Machine-learning estimates, not calculations

ML-estimated r2SCAN predicts that diffusion of interstitial Te in bixbyite In2O3 (space group Ia-3) (charge state +6) has a migration barrier of 2.17 eV.
ML-predicted r2SCAN predicts that diffusion of interstitial Ge in bulk 2H-WS2 (space group P63/mmc) (charge state -2) has a migration barrier of 1.2 eV.
ML-estimated r2SCAN predicts that diffusion of interstitial B in fcc Ir (space group Fm-3m) has a migration barrier of 1.27 eV.
surrogate r2SCAN gives diffusion of interstitial Cr in hexagonal BN (space group P63/mmc) (charge state 0) a migration barrier of 0.31 eV.